Learned estimates of DFT results for known or invented materials:

| Compound | Space group | System | Functional | Remark | Result |
|---|---|---|---|---|---|
| interface of β-(InxGa1−x)2O3 (x = 0.125) with β-(AlxGa1−x)2O3 (x = 0.625), (010) orientation, at the in-plane lattice constant of β-AlIn0.5Ga0.5O3 | - | - | an ML model of a dielectric-dependent hybrid + SOC | this method failed a lab check | electron barrier from the first layer into the second 1.44 eV |
| Hf0.44Si0.25Zr0.25Y0.06O0.865N0.737 glass | - | - | ML-r2SCAN with HSE06's shift | a learned potential made the glass; this method failed a lab check | estimated Tauc gap 3.47 eV |
| Mg0.5Ti0.5O1.29N0.14/ML MoS2 interface | - | - | ML-r2SCAN with hybrid band edges | a learned potential made the glass; this method failed a lab check | electron barrier 1.76 eV |
| Ca2SiO4 | Fd-3m | - | ML-HSE06 | - | estimated band gap 4.64 eV |
| (01-12) Y3AsTe2 surface | R-3m | - | ML-RPBE | - | adsorption energy of H by RPBE -0.45 eV |
| BaSrMgAsP | Cmc21 | Ge on P's site | ML-HSE06 | further charges may be stable | transition level above valence band (0/-1) 0.70 eV |
| (001) Sr2As3 surface | P2_1/c | from the bulk band edges | ML-r2SCAN+rVV10 | - | ionization potential 3.16 eV |
| MgTa2Ir3Sb3 | Cc | hydrogen at an interstitial site (H_{i}), in the growth that favours it most | ML-r2SCAN with HSE06 band edges | further charges may be stable | formation energy with Fermi level in mid gap 1.47 eV |